Properties predicted by machine learning for materials that may not exist (not calculations):

ZrTaZn₂ [Pnma] | ML-r2SCAN meta-GGA | predicted band gap Eg 0.00 eV
CuZn(110) on a MgSiN₂(100) substrate | ML-r²SCAN+rVV10 with HSE06 band edges | electron Schottky barrier 3.28 eV